Machine-learning estimates, not calculations

{"compound": "bixbyite In2O3", "system": "interstitial H neighboring interstitial vanadium", "method": "ML-DFT-HSE06", "association energy for H_{i}⁺ + vanadium_{i}⁺ → (H_{i}-vanadium_{i})²⁺ (positive means attraction) [eV]": -0.08}
{"compound": "diamond cubic Si", "system": "substitutional Pd impurity neighboring a substitutional Zn impurity", "method": "ML-DFT-HSE06", "association energy for Pd_{Si}⁰ + Zn_{Si}⁻ → (Pd_{Si}-Zn_{Si})⁻ (positive means attraction) [eV]": 1.36}
{"compound": "molybdenite (MoS2)", "space_group": "P6_3/mmc, no. 194", "system": "C on the S site neighboring interstitial F", "method": "ML-DFT-HSE06", "remark": "shallow levels aren't counted", "(2−/−) double acceptor level above the valence band [eV]": 1.31}
{"compound": "BN", "space_group": "F-43m", "system": "Ru migration by the interstitial mechanism, zinc-blende, charge +2", "method": "ML-estimated DFT-r2SCAN", "migration barrier [eV]": 2.96}
{"compound": "zinc-blende ZnSe", "space_group": "F-43m, no. 216", "system": "diffusion of Se-site S via Se vacancies, q = 0", "method": "ML-DFT-HSE06", "migration barrier [eV]": 2.28}
{"compound": "B3 AlAs", "system": "Ag on the Al site neighboring Se on the As site", "method": "surrogate DFT-HSE06", "association energy for neutral defects (positive means attraction) [eV]": 2.34}
{"compound": "β-Si3N4", "system": "Cd on the Si site neighboring interstitial H", "method": "ML-DFT-HSE06", "association energy for neutral defects (positive means attraction) [eV]": 4.54}
{"compound": "rock-salt TiC", "space_group": "Fm-3m, no. 225", "system": "diffusion of C-site W via C vacancies", "method": "estimated DFT-r2SCAN", "migration barrier [eV]": 4.88}
{"compound": "cubic ZnTe", "system": "Al on the Zn site neighboring F on the Te site", "method": "ML-DFT-HSE06", "association energy for Al_{Zn}⁺ + F_{Te}⁻ → (Al_{Zn}-F_{Te})⁰ (positive means attraction) [eV]": 0.82}
{"compound": "rutile (TiO2)", "system": "Al on the Ti site neighboring interstitial C", "method": "surrogate DFT-HSE06", "association energy for Al_{Ti}⁻ + C_{i}⁺ → (Al_{Ti}-C_{i})⁰ (positive means attraction) [eV]": 0.44}
{"compound": "cassiterite (SnO2)", "system": "Nb on the Sn site neighboring interstitial N", "method": "ML-predicted DFT-HSE06", "remark": "shallow levels aren't counted", "(0/+) donor level above the valence band [eV]": 1.71}
{"compound": "monoclinic ZrO2", "system": "O vacancy neighboring interstitial Co", "method": "surrogate DFT-HSE06", "remark": "shallow levels aren't counted", "(0/+) donor level above the valence band [eV]": 4.06}
{"compound": "Hf1 O4 Zr1", "space_group": "Pc, no. 7", "system": "Na on the Hf site neighboring Si on the Hf site, modeled as an ordered alloy", "method": "ML-predicted DFT-HSE06", "remark": "shallow levels aren't counted", "(5−/3−) transition level above the valence band [eV]": 5.55}
{"compound": "beta-SiC", "system": "B on the Si site neighboring interstitial F", "method": "ML-predicted DFT-HSE06", "association energy for B_{Si}⁻ + F_{i}⁻ → (B_{Si}-F_{i})²⁻ (positive means attraction) [eV]": -0.52}
{"compound": "monoclinic HfO2", "system": "Ba on the Hf site neighboring interstitial Ni", "method": "surrogate DFT-HSE06", "remark": "shallow levels aren't counted", "(−/0) acceptor level above the valence band [eV]": 2.8}
{"compound": "A-type La2O3", "system": "Cd on the La site neighboring Ta on the La site", "method": "surrogate DFT-HSE06", "association energy for Cd_{La}⁺ + Ta_{La}²⁺ → (Cd_{La}-Ta_{La})³⁺ (positive means attraction) [eV]": 0.36}
{"compound": "fluorite-type CaF2", "space_group": "Fm-3m, no. 225", "system": "migration of the Ba interstitial, q = +2", "method": "surrogate DFT-r2SCAN", "migration barrier [eV]": 2.45}
{"compound": "zinc-blende GaAs", "system": "N on the As site neighboring interstitial Fe", "method": "estimated DFT-HSE06", "association energy for Fermi level in the middle of the gap (positive means attraction) [eV]": 0.12}
{"compound": "wurtzite AlN", "system": "Si on the Al site neighboring interstitial Ni", "method": "estimated DFT-HSE06", "remark": "shallow levels aren't counted", "(+/2+) double donor level above the valence band [eV]": 1.82}
{"compound": "rutile GeO2", "space_group": "P42/mnm", "system": "Ca on Ge's site next to interstitial H", "method": "ML-DFT-HSE06", "association energy for Ca_{Ge}²⁻ + H_{i}⁺ → (Ca_{Ge}-H_{i})⁻ (positive means attraction) [eV]": 1.35}
{"compound": "hexagonal GaN", "system": "S on the N site neighboring interstitial Li", "method": "ML-estimated DFT-HSE06", "association energy for neutral defects (positive means attraction) [eV]": -0.42}
{"compound": "beta-Ga2O3", "system": "Li on the Ga site neighboring Re on the Ga site", "method": "ML-DFT-HSE06", "remark": "shallow levels aren't counted", "(+/2+) double donor level above the valence band [eV]": 1.64}
{"compound": "α-Ge", "system": "substitutional Se impurity neighboring interstitial Mn", "method": "ML-estimated DFT-HSE06", "association energy for Se_{Ge}²⁺ + Mn_{i}⁺ → (Se_{Ge}-Mn_{i})³⁺ (positive means attraction) [eV]": -0.3}
{"compound": "wurtzite ZnO", "space_group": "P63mc", "system": "Na on Zn's site next to interstitial Cu", "method": "surrogate DFT-HSE06", "remark": "shallow levels aren't counted", "(0/+) donor level above the valence band [eV]": 1.5}